Estimates for ideal, clean interfaces

TiSi2(111) [Fddd] on PtSb(10-10) by estimated r2SCAN+rVV10 → work of separation 1.84 J/m²
P6422 TaSi2(0001) on Pm-3m LaMg(110) by estimated r2SCAN+rVV10 → work of separation 2.78 J/m²
CoSi(111) on Ca4As2O(001) by estimated r2SCAN+rVV10 (remark: this method failed a lab check: work of separation) → work of separation 1.69 J/m²
P4132 Nb3Al2C(110) on R-3m PtTe(0001) by estimated r2SCAN+rVV10 → work of separation 1.59 J/m²